Predictions of a model fitted to DFT for known or invented materials (not calculations).

At the ML-r2SCAN+U level, MgGaZr(PO4)3 (R3c, #161) shows a hole mass (along c) of 5.9 m_e.

According to ML-r²SCAN, Na2BaAl4Ge4O16 (Iba2) has a hole mass (along c) of 8.1 m_e.

At the ML-r2SCAN+rVV10 level, C18H8F2S2 (P21/c, #14) shows a hole mass (along c) of 4.4 m_e.

According to ML-r²SCAN, Fr3PO3S (R3c, #161) has a hole mass (along c) of 10.2 m_e.

At the ML-r²SCAN level, Zr3O3N2 (Cmc21, #36) shows a hole mass (along c) of 2.06 m_e.

According to ML-r²SCAN, Fe6Sn2Rh2O3F20 (P42/nmc) has a hole mass (along c) of 27.1 m_e.

According to ML-r²SCAN, AgSb(NO3)I3 (Pbca) has a hole mass (along c) of 3.2 m_e.

At the ML-r2SCAN+rVV10 level, In2Sn2S5 (P-3m1, #164) shows a hole mass (along c) of 1.15 m_e.

At the ML-r2SCAN+rVV10 level, ReI2ClF (Immm) shows a hole mass (along c) of 4.2 m_e.

According to ML-r2SCAN+rVV10, KGaTe2 (I4/mcm) has a hole mass (along c) of 0.96 m_e.

At the ML-r2SCAN+rVV10 level, CsHgBr2 (I-42m, #121) shows a hole mass (along c) of 0.45 m_e.

At the ML-r2SCAN+U level, Ca30FeGaN32 (Pmmm, #47) shows a hole mass (along c) of 3.4 m_e.